ML-DFT (r2SCAN) gives Nb2CSn (No. 194) a shear modulus μ of 82 GPa.